Estimates for ideal, clean interfaces

crystal & functional & remark & work of separation (WoS) [J/m²] \\
\hline
V2B3(010)/TlI(010) interface & ML-r2SCAN+rVV10 & this method failed a lab check: work of separation & 1.21 \\
SrGa4(101)/MgGeAs2(100) interface & ML-r2SCAN+rVV10 & this method failed a lab check: work of separation & 1.38 \\